Surrogate-model predictions

alpha-SnO (P4/nmm), Sc on Sn's site next to a vacancy of O | estimated HSE06 | binding energy (positive if they attract) (Sc_Sn(+1) + v_O(0) → Sc_Sn–v_O(+1)): 0.5 eV
ZrSiO4 (I41/amd), N on O's site next to Nb on Zr's site | ML-estimated HSE06 | binding energy (positive if they attract) (N_O(-1) + Nb_Zr(0) → N_O–Nb_Zr(-1)): 0.27 eV
4H-SiC (P63mc), nearest-neighbour configuration of one Zn atom in place of a host C atom and the Cl-on-C substitution | ML-estimated HSE06 | binding energy, neutral complex from neutral partners: 3.89 eV
In0.5Ga0.5As, with In and Ga in alternate (001) planes (the real alloy is mostly random), Fe on In's site next to Si on Ga's site | ML-HSE06 (remark: shallow levels aren't counted) | transition level above valence band (+1/0): 0.12 eV